ML-r²SCAN+rVV10 predicts that hexagonal NbAu₂(11-20)/rock-salt NdN(100) (remark: this method failed a lab check) has an ideal work of separation of 2.2 J/m2.
ML-r²SCAN+rVV10 gives fcc Au(111)/foordite SnNb₂O₆(001) (remark: this method failed a lab check) an ideal work of separation of 0.7 J/m2.
ML-r²SCAN+rVV10 gives orthorhombic Pd₇Se₄(010)/cubic CaO(100) (remark: this method failed a lab check) an ideal work of separation of 1.0 J/m2.
ML-r²SCAN+rVV10 predicts that PuBr3-type DyCl₃(021)/monoclinic YTaO₄(11-1), fit 2 (remark: this method failed a lab check) has an ideal work of separation of 0.7 J/m2.
ML-r²SCAN+rVV10 gives fcc Cu(100)/tetragonal InGaAs₂(112) [zincblende (110)] (remark: this method failed a lab check) an ideal work of separation of 1.7 J/m2.
ML-r²SCAN+rVV10 gives trigonal IrGe₄(0001)/cubic LaRh₂(111) (remark: this method failed a lab check) an ideal work of separation of 3.2 J/m2.
ML-r²SCAN+rVV10 predicts that hexagonal Ru(0001)/orthorhombic SrSn(010) (remark: this method failed a lab check) has an ideal work of separation of 1.9 J/m2.
ML-r²SCAN+rVV10 predicts that Fm-3m TiN(100) on P63/m Nb3Se4(10-10) (remark: this method failed a lab check) has an ideal work of separation of 1.3 J/m2.
ML-r²SCAN+rVV10 predicts that Pnma SrY2O4(100) on Pbcn MgTe2O5(010) (remark: this method failed a lab check) has an ideal work of separation of 1.0 J/m2.
ML-r²SCAN+rVV10 gives Cmcm CaAg(111) on Pnma GeSe(001) (remark: this method failed a lab check) an ideal work of separation of 1.4 J/m2.
ML-r²SCAN+rVV10 gives 6H SiC(10-10) on P63/mmc BaAgSb(10-10) (remark: this method failed a lab check) an ideal work of separation of 1.6 J/m2.
ML-r²SCAN+rVV10 predicts that Pm-3m KHgF3(100) on F-43m GaSb(110) (remark: this method failed a lab check) has an ideal work of separation of 1.7 J/m2.
ML-r²SCAN+rVV10 predicts that tetragonal NbP(001)/cubic Li₃Sb(110), fit 2 (remark: this method failed a lab check) has an ideal work of separation of 2.1 J/m2.
ML-r²SCAN+rVV10 gives Cc Cu2GeSe3(010) on Fd-3m Ge(110), fit 2 (remark: this method failed a lab check) an ideal work of separation of 1.7 J/m2.
ML-r²SCAN+rVV10 gives monoclinic Co₂Al₉(001)/hexagonal Ru(0001) (remark: this method failed a lab check) an ideal work of separation of 4.4 J/m2.
ML-r²SCAN+rVV10 gives Im-3m Fe(110) on Fdd2 Ba3P4(110) (remark: this method failed a lab check) an ideal work of separation of 2.0 J/m2.
ML-r²SCAN+rVV10 gives cubic BaO(100)/tetragonal Zr₂Ni(110) (remark: this method failed a lab check) an ideal work of separation of 1.9 J/m2.
ML-r²SCAN+rVV10 predicts that cubic RbH(100)/cubic Si(110) (remark: this method failed a lab check) has an ideal work of separation of 0.4 J/m2.
ML-r²SCAN+rVV10 gives Pm-3m TbHg(100) on R-3m Ba3As2O8(0001) (remark: this method failed a lab check) an ideal work of separation of 1.1 J/m2.
ML-r²SCAN+rVV10 predicts that F-43m AlSb(110) on Fm-3m Ba2MgWO6(110) (remark: this method failed a lab check) has an ideal work of separation of 0.9 J/m2.
ML-r²SCAN+rVV10 gives cubic SnTe(100)/orthorhombic Au₂O₃(010) (remark: this method failed a lab check) an ideal work of separation of 2.6 J/m2.
ML-r²SCAN+rVV10 gives cubic AgCl(100)/tetragonal Ag₄SiO₄(101) (remark: this method failed a lab check) an ideal work of separation of 0.9 J/m2.
ML-r²SCAN+rVV10 gives cubic Nb₃Pt(110)/trigonal GeO₂(10-11) (remark: this method failed a lab check) an ideal work of separation of 3.4 J/m2.
ML-r²SCAN+rVV10 gives perovskite GdScO₃(001)/trigonal HfSe₂(0001) (remark: this method failed a lab check) an ideal work of separation of 0.4 J/m2.